ML estimates for real and hypothetical materials (not simulated directly)

## cubic YAG(110) on rhombohedral aluminum fluoride (10-14)
ML-r²SCAN+rVV10 results
remark: this method failed a lab check
work of separation (WoS): 2.03 J/m2

## Pm-3m LuMg(100) on Pm-3m BaSnO3(100), fit 2
ML-r²SCAN+rVV10 results
remark: this method failed a lab check
work of separation (WoS): 4.72 J/m2

## hexagonal zirconium(10-11) on cubic niobium-tin(110)
ML-r²SCAN+rVV10 results
remark: this method failed a lab check
work of separation (WoS): 4.29 J/m2

## P63mc ZnO(10-10) on Pmn21 AgCd2GaS4(100)
ML-r²SCAN+rVV10 results
remark: this method failed a lab check
work of separation (WoS): 1.02 J/m2

## P42/mnm RuO2(110) on R-3m Bi2GeTe4(0001)
ML-r²SCAN+rVV10 results
remark: this method failed a lab check
work of separation (WoS): 0.50 J/m2

## cubic calcium(111) on orthorhombic Ba5Sb4(201)
ML-r²SCAN+rVV10 results
remark: this method failed a lab check
work of separation (WoS): 1.03 J/m2

## F-43m LiZnP(110) on P63/mmc BN(0001)
ML-r²SCAN+rVV10 results
remark: this method failed a lab check
work of separation (WoS): 0.31 J/m2

## cubic strontium selenide (100) on orthorhombic tantalum(V) nitride (001), coincidence cell 2
ML-r²SCAN+rVV10 results
remark: this method failed a lab check
work of separation (WoS): 0.86 J/m2

## tetragonal Mo3B2(110) on monoclinic hafnium triselenide (10-1)
ML-r²SCAN+rVV10 results
remark: this method failed a lab check
work of separation (WoS): 2.67 J/m2

## cubic carbon(100) on hexagonal cadmium sulfide (11-20), coincidence cell 4
ML-r²SCAN+rVV10 results
remark: this method failed a lab check
work of separation (WoS): 1.55 J/m2

## tetragonal barium triselenide (101) on orthorhombic ruthenium diantimonide (010), coincidence cell 3
ML-r²SCAN+rVV10 results
remark: this method failed a lab check
work of separation (WoS): 0.71 J/m2

## tetragonal silver gallium selenide (103) on tetragonal tin dioxide (100)
ML-r²SCAN+rVV10 results
remark: this method failed a lab check
work of separation (WoS): 0.85 J/m2

## Im-3m Li(110) on Fd-3m HfW2(111), fit 2
ML-r²SCAN+rVV10 results
remark: this method failed a lab check
work of separation (WoS): 2.97 J/m2

## I4/mcm CuAl2(211) on Fm-3m ZrC(100)
ML-r²SCAN+rVV10 results
remark: this method failed a lab check
work of separation (WoS): 2.33 J/m2

## Pnma Pd3B(010) on I-42d CdSiAs2(110)
ML-r²SCAN+rVV10 results
remark: this method failed a lab check
work of separation (WoS): 2.16 J/m2

## orthorhombic Pd3S(001) on hexagonal molybdenum mononitride (10-10)
ML-r²SCAN+rVV10 results
remark: this method failed a lab check
work of separation (WoS): 2.73 J/m2

## fcc thorium(100) on rhombohedral cadmium chloride (0001)
ML-r²SCAN+rVV10 results
remark: this method failed a lab check
work of separation (WoS): 1.05 J/m2

## cubic lead titanate (110) on defect chalcopyrite zinc aluminum selenide (100)
ML-r²SCAN+rVV10 results
remark: this method failed a lab check
work of separation (WoS): 0.39 J/m2

## cubic sodium fluoride (100) on orthorhombic Ba2ZnSb2(010)
ML-r²SCAN+rVV10 results
remark: this method failed a lab check
work of separation (WoS): 0.34 J/m2

## I41md NbP(001) on Pm-3n Nb3Pt(100)
ML-r²SCAN+rVV10 results
remark: this method failed a lab check
work of separation (WoS): 4.72 J/m2

## half-Heusler ZrCoBi(110) on monoclinic strontium dialuminate (001)
ML-r²SCAN+rVV10 results
remark: this method failed a lab check
work of separation (WoS): 1.56 J/m2

## pyrite-type palladium diantimonide (100) on cubic germanium telluride (100)
ML-r²SCAN+rVV10 results
remark: this method failed a lab check
work of separation (WoS): 0.67 J/m2

## P-6m2 MoC(10-10) on Pm-3m MgAg(111)
ML-r²SCAN+rVV10 results
remark: this method failed a lab check
work of separation (WoS): 2.46 J/m2

## orthorhombic AlGaN2(100) [wurtzite (11-20)] on tetragonal hafnium oxide (001), coincidence cell 2
ML-r²SCAN+rVV10 results
remark: this method failed a lab check
work of separation (WoS): 2.78 J/m2

## Fd-3m ZrMo2(111) on I23 Bi12GeO20(110)
ML-r²SCAN+rVV10 results
remark: this method failed a lab check
work of separation (WoS): 3.94 J/m2

## R-3m Bi3Se4(0001) on C2/m PaOBr3(10-1)
ML-r²SCAN+rVV10 results
remark: this method failed a lab check
work of separation (WoS): 0.17 J/m2

## P63/mmc InGaO3(0001) on Fm-3m Au(111)
ML-r²SCAN+rVV10 results
remark: this method failed a lab check
work of separation (WoS): 0.87 J/m2

## Fm-3m Co(100) on I4/mcm TlInSe2(110)
ML-r²SCAN+rVV10 results
remark: this method failed a lab check
work of separation (WoS): 1.02 J/m2

## orthorhombic indium vanadate (010) on hexagonal holmium(10-11)
ML-r²SCAN+rVV10 results
remark: this method failed a lab check
work of separation (WoS): 4.61 J/m2

## tetragonal tin(100) on rock-salt magnesium oxide (100)
ML-r²SCAN+rVV10 results
remark: this method failed a lab check
work of separation (WoS): 0.44 J/m2

## P63/mmc Ti2AlC(0001) on I4/mcm SrS2(112), fit 3
ML-r²SCAN+rVV10 results
remark: this method failed a lab check
work of separation (WoS): 3.35 J/m2

## ε-ZnO2H2(001) on hexagonal gadolinium indate (10-10)
ML-r²SCAN+rVV10 results
remark: this method failed a lab check
work of separation (WoS): 1.62 J/m2